Output of a DFT surrogate for known or invented materials:

Calculations on a Cl-for-O substitution in orthorhombic K₆CdSb₂SO₁₀ [Cmc2₁, no. 36] with ML-DFT-HSE06 (remark: further charges may be stable) yield a (+/0) level relative to the valence band maximum of 2.08 eV.
Calculations on the (0001) surface of GdPdAu [P-6m2] with ML-DFT-r2SCAN yield a work function Φ of 3.23 eV.